Estimated by a model fitted to DFT

* CaTiO3(001) with a Co(0001) overlayer: estimated r²SCAN+rVV10 (remark: this method failed a lab check: a work of adhesion's change between two substrates) reversible work per unit area to separate the interface into two free surfaces 1.2 J/m^2
* Pm-3m K3AuO(110)/Pm-3m Sr3BiN(110): estimated r²SCAN+rVV10 work per unit area to separate the interface into two free surfaces 1.4 J/m^2
* Pm-3m YPd3(111)/Fm-3m Au(111): estimated r²SCAN+rVV10 work per unit area to separate the interface into two free surfaces 3 J/m^2
* P4/nmm HfSiS(001)/Fm-3m Co2MnAl(100): estimated r²SCAN+rVV10 work per unit area to separate the interface into two free surfaces 1.8 J/m^2
* R-3c Ni3C(11-23)/I4/m Zr5Te4(110): estimated r²SCAN+rVV10 work per unit area to separate the interface into two free surfaces 2.2 J/m^2
* Fm-3m Fe3Si(100) on Pm-3m VTc(110): estimated r²SCAN+rVV10 work per unit area to separate the interface into two free surfaces 4.7 J/m^2
* R-3m Ti8C5(0001)/C2/m MnPS3(001): estimated r²SCAN+rVV10 (remark: this method failed a lab check: work of separation) work per unit area to separate the interface into two free surfaces 3.3 J/m^2
* I4/mmm TiH2(112)/Pnma Pd3B(001): estimated r²SCAN+rVV10 work per unit area to separate the interface into two free surfaces 2.9 J/m^2
* P21/m TiS3(10-1)/P42/nmc HfO2(101): estimated r²SCAN+rVV10 work per unit area to separate the interface into two free surfaces 0.6 J/m^2
* Fm-3m Ir(111)/Pnma CuSbS2(001): estimated r²SCAN+rVV10 (remark: this method failed a lab check: work of separation) work per unit area to separate the interface into two free surfaces 1.9 J/m^2
* Pm-3n Nb3Ge(100) on Pm-3m LuMg(100): estimated r²SCAN+rVV10 work per unit area to separate the interface into two free surfaces 3.4 J/m^2
* P21/m HfTe3(001)/F-43m GaAs(100): estimated r²SCAN+rVV10 (remark: this method failed a lab check: work of separation) work per unit area to separate the interface into two free surfaces 0.5 J/m^2
* Pm-3m NiAl(111)/Cmcm Y3Ge4(001): estimated r²SCAN+rVV10 work per unit area to separate the interface into two free surfaces 2.7 J/m^2
* Pm-3m HoHg(100)/C2/c MgGeO3(110): estimated r²SCAN+rVV10 (remark: this method failed a lab check: work of separation) work per unit area to separate the interface into two free surfaces 2.4 J/m^2
* R-3m SrCN2(01-12) on F-43m AlP(110): estimated r²SCAN+rVV10 work per unit area to separate the interface into two free surfaces 1.4 J/m^2
* I4/mmm MoSi2(101)/P4/nmm Ta2Se(001): estimated r²SCAN+rVV10 work per unit area to separate the interface into two free surfaces 0.6 J/m^2
* C2/m Pt3Si(10-1) on P6/mmm ThNi2(10-11): estimated r²SCAN+rVV10 work per unit area to separate the interface into two free surfaces 4 J/m^2
* P63/mmc LaSeF(0001)/P63mc ZnS(10-10) [4H polytype]: estimated r²SCAN+rVV10 work per unit area to separate the interface into two free surfaces 0.7 J/m^2
* P-1 CaGe2O5(100)/F-43m AlP(110): estimated r²SCAN+rVV10 work per unit area to separate the interface into two free surfaces 0.9 J/m^2
* Mg(0001) on Mg-ended MgB2(0001) (aluminium diboride structure): estimated r²SCAN+rVV10 (remark: this method has passed no lab check, and failed one on pairs that react) reversible work per unit area to separate the interface into two free surfaces 1.5 J/m^2
* Pm-3m Ni3Si(110) on P2/c InNbO4(010): estimated r²SCAN+rVV10 (remark: this method failed a lab check: work of separation) work per unit area to separate the interface into two free surfaces 2 J/m^2
* Fm-3m SnF3(111)/R-3 Ba2BiSbO6(0001): estimated r²SCAN+rVV10 work per unit area to separate the interface into two free surfaces 1.3 J/m^2
* Li-terminated LiAlO2(101) with a Rh(001) overlayer: estimated r²SCAN+rVV10 (remark: this method failed a lab check: a work of adhesion's change between two substrates) reversible work per unit area to separate the interface into two free surfaces 1 J/m^2
* R-3m BaTiF6(11-20) on P4/nmm SnO(001): estimated r²SCAN+rVV10 work per unit area to separate the interface into two free surfaces 0.2 J/m^2
* La(111) on Mo2C(101) (ζ-Fe2N structure): estimated r²SCAN+rVV10 (remark: this method has passed no lab check, and failed one on pairs that react) reversible work per unit area to separate the interface into two free surfaces 3.2 J/m^2
* P-6m2 MoC(10-10)/P21/c Pd7Se2(001): estimated r²SCAN+rVV10 work per unit area to separate the interface into two free surfaces 3.2 J/m^2
* P4/mmm PdHg(101)/R-3m CuAlO2(01-12): estimated r²SCAN+rVV10 (remark: this method failed a lab check: work of separation) work per unit area to separate the interface into two free surfaces 0.8 J/m^2
* Fm-3m Co(100) on I4/mcm CuAl2(101): estimated r²SCAN+rVV10 work per unit area to separate the interface into two free surfaces 3.7 J/m^2
* SrMoO4(001) with a Sb(0001) overlayer: estimated r²SCAN+rVV10 (remark: this method failed a lab check: a work of adhesion's change between two substrates) reversible work per unit area to separate the interface into two free surfaces 0.3 J/m^2
* B-terminated ReB2(0001) with a NiAl(110) overlayer: estimated r²SCAN+rVV10 (remark: this method has passed no lab check, and failed one on pairs that react) reversible work per unit area to separate the interface into two free surfaces 2.7 J/m^2
* P213 CoSi(100) on Pm-3m RuAl(110): estimated r²SCAN+rVV10 work per unit area to separate the interface into two free surfaces 4.2 J/m^2
* Cmc21 Ag2GeS3(110)/Ibam Ba2ZnAs2(010): estimated r²SCAN+rVV10 work per unit area to separate the interface into two free surfaces 1.2 J/m^2